Li3SbO4 in P2/c, P on O's site, in the growth that favours it most by ML-r2SCAN with HSE06 band edges (remark: further charges may be stable) → formation energy with Fermi level in mid gap 4.99 eV
BeB₂C₂ in Pbcn, Li_{Be} by an ML model of the study of a defect (r2SCAN, against HSE06's band edges) (remark: further charges may be stable) → defect's formation energy in mid-gap, under the growth that favours it 0.82 eV
Ga₃LaSrO₇ in Cmm2, Ni_{Ga}, growth conditions most conducive to defect formation by ML-r2SCAN with HSE06 band edges (remark: further charges may be stable) → formation energy with Fermi level in mid gap 0.97 eV
Na₂UO₄ (sodium monouranate) in Fd-3m, Va_{U}, growth conditions most conducive to defect formation by ML-r2SCAN with HSE06 band edges (remark: further charges may be stable) → formation energy with Fermi level in mid gap 7.07 eV
YHfAlSn2O7 in I4/mcm, O vacancy, in the growth that favours it most by ML-r2SCAN with HSE06 band edges (remark: further charges may be stable) → formation energy with Fermi level in mid gap 1.94 eV
AgBa₈P₅ in P222₁, Va_{Ba}, growth conditions most conducive to defect formation by ML-r2SCAN with HSE06 band edges (remark: further charges may be stable) → formation energy with Fermi level in mid gap 1.71 eV
InGeSe3 in R-3, interstitial Se, in the growth that favours it most by ML-r2SCAN with HSE06 band edges (remark: further charges may be stable) → formation energy with Fermi level in mid gap 1.30 eV
Sr₂MnB₂O₆ in R-3m, Va_{Sr}, growth conditions most conducive to defect formation by ML-r2SCAN with HSE06 band edges (remark: further charges may be stable) → formation energy with Fermi level in mid gap -0.56 eV
In4Al4SbAs7 in P2, interstitial H by an ML model of the study of a defect (r2SCAN+rVV10, against HSE06's band edges) (remark: further charges may be stable) → defect's formation energy in mid-gap, under the growth that favours it 1.78 eV
AgGaP2S6 in P-31c, F on S's site, in the growth that favours it most by ML-r2SCAN+rVV10 with HSE06 band edges (remark: further charges may be stable) → formation energy with Fermi level in mid gap 1.05 eV
SrY2ZrO6 in R3, Y vacancy, in the growth that favours it most by ML-r2SCAN with HSE06 band edges (remark: further charges may be stable) → formation energy with Fermi level in mid gap 1.05 eV
GaICl in C2/m, N_{Cl} by an ML model of the study of a defect (r2SCAN+rVV10, against HSE06's band edges, with one trapped carrier's self-interaction removed) (remark: further charges may be stable) → defect's formation energy in mid-gap, under the growth that favours it 2.53 eV